Estimates, from a fitted model

Each compound, then its ML-estimated Debye temperature [K]
P₂NiCa: 445
MgCrBaAs₂ [I4/mmm]: 257
LaP2Cu3: 327
Ni₄InDy: 312
AgHfRbO₃: 254
Sc₂BPt₃: 291
Pd₆Co₁₄Nb₄Tb₃P₆: 344
CsCaO [P6₃mc]: 153
Cu₂.₉₄Ag₀.₀₆SbS₄: 297
Re₇Nb₀.₆Co₂.₄: 367
Pt₀.₉₄Ru₀.₀₆ [Fm3̄m]: 233
GaGePd: 274
Zr₂Dy₂O₇: 517
Eu₃Si₂P₄: 300
PrMnSn₀.₉₄In₀.₀₆ [I4₁md]: 238
Ta2V2.8Si1.2: 389
SnP4: 317
Ru₄BiZn₃O₁₂: 450
B0.01Ga0.99As: 345
Ce₂YSiC: 281
SnTl₂BaS₄: 165
MnFeCa₂O₅: 484
Zn₂FeSbO₆ [R3]: 523
Mo₄TbP₁₂ [Im3̄]: 542